Surrogate-model predictions

Task: estimate the surrogate r²SCAN+rVV10 result for the Pm$\bar{3}$m PdCu$_{3}$(100)/Cmcm HfSi$_{2}$(010) interface.
Answer: work of separation 4.39 J/m²

Q: What does surrogate r²SCAN+rVV10 give for the Fm$\bar{3}$m LiI(110)/P2$_{1}$/m HfSe$_{3}$(10$\bar{1}$) interface?
A: The work of separation is 0.29 J/m².

Task: estimate the surrogate r²SCAN+rVV10 result for the R$\bar{3}$m KNdTe$_{2}$(0001)/P4/nmm BiOI(001) interface.
Answer: work of separation 0.29 J/m²

Q: What does surrogate r²SCAN+rVV10 give for the R$\bar{3}$m Ti$_{8}$C$_{5}$(01$\bar{1}$5)/P6/mmm BaAg$_{5}$(0001) interface?
A: The work of separation is 2.25 J/m².

Task: estimate the surrogate r²SCAN+rVV10 result for R-3m Bi(01-12) on Cmcm NiB(010).
Answer: work of separation 1.42 J/m²

Task: estimate the surrogate r²SCAN+rVV10 result for Li2Te(110) with a Cu2ZnGeS4(110) overlayer.
Answer: work of separation 0.5 J/m²

Q: What does surrogate r²SCAN+rVV10 give for Fm-3m Ag(111) on F-43m BeTe(110) (remark: this method failed a lab check: work of separation)?
A: The work of separation is 0.69 J/m².

Task: estimate the surrogate r²SCAN+rVV10 result for the F$\bar{4}$3m BN(110)/Fm$\bar{3}$m SrF$_{2}$(110) interface.
Answer: work of separation 0.41 J/m²

Q: What does surrogate r²SCAN+rVV10 give for the P6/mmm SrPd$_{5}$(10$\bar{1}$0)/P$\bar{6}$2m Pd$_{2}$Si(10$\bar{1}$0) interface?
A: The work of separation is 3.4 J/m².

Task: estimate the surrogate r²SCAN+rVV10 result for the Fm$\bar{3}$m Rh(111)/F$\bar{4}$3m ZnSe(111)A interface (remark: this method failed a lab check: work of separation).
Answer: work of separation 1.56 J/m²

Q: What does surrogate r²SCAN+rVV10 give for the Im$\bar{3}$m W(111)/P6$_{3}$/mmc Zr$_{3}$Al$_{3}$C$_{5}$(0001) interface?
A: The work of separation is 3.27 J/m².

Q: What does surrogate r²SCAN+rVV10 give for the Im$\bar{3}$m Fe(100)/P$\bar{1}$ Mg$_{2}$V$_{2}$O$_{7}$(001) interface (remark: this method failed a lab check: work of separation)?
A: The work of separation is 1.44 J/m².

Q: What does surrogate r²SCAN+rVV10 give for P21/m Nb2Se3(10-1) on I-42d CuGaSe2(101) (remark: this method failed a lab check: work of separation)?
A: The work of separation is 0.37 J/m².

Task: estimate the surrogate r²SCAN+rVV10 result for the Pm$\bar{3}$m SrTl(100)/P$\bar{4}$2$_{1}$m BaTe$_{3}$(001) interface (remark: this method failed a lab check: work of separation).
Answer: work of separation 2.2 J/m²

Task: estimate the surrogate r²SCAN+rVV10 result for the Fm$\bar{3}$m HfC(100)/Pm$\bar{3}$m MgAg(100) interface.
Answer: work of separation 2.63 J/m²

Q: What does surrogate r²SCAN+rVV10 give for the P6$_{3}$/mmc Tc(10$\bar{1}$0)/Cmcm CaAg(010) interface?
A: The work of separation is 2.32 J/m².

Q: What does surrogate r²SCAN+rVV10 give for P6222 NbSi2(0001) on P4/mmm TiAl(001)?
A: The work of separation is 4.59 J/m².

Q: What does surrogate r²SCAN+rVV10 give for the P$\bar{3}$m1 TiSe$_{2}$(0001)/I4$_{1}$/amd WB(001) interface?
A: The work of separation is 1.02 J/m².

Task: estimate the surrogate r²SCAN+rVV10 result for the Fm$\bar{3}$m HfO$_{2}$(110)/Fm$\bar{3}$m BaSe(100) interface.
Answer: work of separation 0.56 J/m²

Task: estimate the surrogate r²SCAN+rVV10 result for the Pm$\bar{3}$m YZn(100)/I$\bar{4}$2d SiO$_{2}$(001) interface (remark: this method failed a lab check: work of separation).
Answer: work of separation 3.35 J/m²

Task: estimate the surrogate r²SCAN+rVV10 result for the Cmcm YGe(001)/Im$\bar{3}$m Na(100) interface.
Answer: work of separation 0.75 J/m²

Q: What does surrogate r²SCAN+rVV10 give for Pm-3n V3Ge(110) on Fm-3m CaS(100) (remark: this method failed a lab check: work of separation)?
A: The work of separation is 1.71 J/m².

Task: estimate the surrogate r²SCAN+rVV10 result for the Fd$\bar{3}$m LaPt$_{2}$(100)/P4$_{2}$/mnm SnO$_{2}$(100) interface (remark: this method failed a lab check: work of separation).
Answer: work of separation 2.46 J/m²

Task: estimate the surrogate r²SCAN+rVV10 result for the I$\bar{4}$2d AgGaSe$_{2}$(101)/Pm$\bar{3}$m BaSnO$_{3}$(110) interface.
Answer: work of separation 0.7 J/m²

Q: What does surrogate r²SCAN+rVV10 give for the Cmcm SrSn(001)/Pnma ZrPtGe(101) interface?
A: The work of separation is 1.75 J/m².

Q: What does surrogate r²SCAN+rVV10 give for the P$\bar{3}$m1 Sb$_{2}$Te(0001)/P4$_{2}$/n Ag$_{4}$SiO$_{4}$(101) interface (remark: this method failed a lab check: work of separation)?
A: The work of separation is 0.95 J/m².

Q: What does surrogate r²SCAN+rVV10 give for the P4/mmm TaRu(111)/Pbam Ru$_{5}$Si$_{3}$(110) interface?
A: The work of separation is 5.38 J/m².

Q: What does surrogate r²SCAN+rVV10 give for the I4$_{1}$/amd YSi$_{2}$(001)/Fdd2 Y$_{3}$Ge$_{5}$(001) interface?
A: The work of separation is 2.27 J/m².

Task: estimate the surrogate r²SCAN+rVV10 result for the P2$_{1}$3 PtAl(100)/I222 Ag$_{2}$BaSnS$_{4}$(001) interface (remark: this method failed a lab check: work of separation).
Answer: work of separation 1.2 J/m²

Q: What does surrogate r²SCAN+rVV10 give for the P2$_{1}$/m ZrS$_{3}$(001)/P4$_{2}$/mnm MgTa$_{2}$O$_{6}$(101) interface?
A: The work of separation is 0.24 J/m².

Q: What does surrogate r²SCAN+rVV10 give for the Pm$\bar{3}$m YbIn(111)/Pm$\bar{3}$m YMg(100) interface?
A: The work of separation is 2.31 J/m².

Q: What does surrogate r²SCAN+rVV10 give for the rock salt-structured MgO(110)–Rh(001) interface (remark: this method failed a lab check: a work of adhesion's change between two substrates)?
A: The work of separation is 2.12 J/m².